Learned estimates of DFT results for known or invented materials (not first-principles results)

When Na4ScAg3F10 (space group C2/c) is calculated with ML-r2SCAN shifted to the HSE06 gap, the onset of direct absorption at 10 per μm is 6.57 eV.
When Bi2 Cs3 K1 Na2 (space group P3m1, trigonal) is calculated with ML-r2SCAN+rVV10 shifted to the HSE06 gap, the onset of direct absorption at 10 per μm is 1.68 eV.
When Ca2 Ga1 Sb1 Se5 (space group Immm, orthorhombic) is calculated with ML-r2SCAN+rVV10 shifted to the HSE06 gap, the onset of direct absorption at 10 per μm is 2.14 eV.
When Rb2UOS3 (space group Immm) is calculated with ML-r2SCAN shifted to the HSE06 gap + spin-orbit coupling, the onset of direct absorption at 10 per μm is 1.99 eV.
When F5 Na1 O1 Rb2 V1 (space group I4mm, tetragonal) is calculated with ML-r2SCAN+U shifted to the HSE06 gap, the onset of direct absorption at 10 per μm is 6.82 eV.
When Na3NbTe4 (space group P-43m) is calculated with ML-r2SCAN+rVV10 shifted to the HSE06 gap, the onset of direct absorption at 10 per μm is 2.56 eV.
When K1 Sc1 Sn1 Te3 (space group P2₁/m, monoclinic) is calculated with ML-r2SCAN+rVV10 shifted to the HSE06 gap, the onset of direct absorption at 10 per μm is 1.88 eV.
When Au1 Br4 Fr5 (space group I4/mmm, tetragonal) is calculated with ML-r2SCAN+rVV10 shifted to the HSE06 gap, the onset of direct absorption at 10 per μm is 3.84 eV.